Approximate values from a learned model for possibly hypothetical materials:

When Fm-3m Al(110) on Pmmn Cu3Al(001) is calculated with ML-r2SCAN+rVV10, the work function of Al minus that of Cu3Al is -0.63 eV.
When InxGa1−xAs (x = 0.875)/CdS1−xTex (x = 0.5) grown on In0.375Al0.625As(001) is calculated with ML-HSE06 + SOC, the estimated bandgap of In0.875Ga0.125As is 0.374 eV.
When the (10-2) face of monoclinic Na2Ti2O5 (P21/c) is calculated with ML-r2SCAN, the occupied surface-state level above the bulk VBM is 0.304 eV.
When trigonal Sn2GeBr6 (P-31m) is calculated with ML-r2SCAN + SOC, the conduction band spin-splitting energy is 0.0 meV.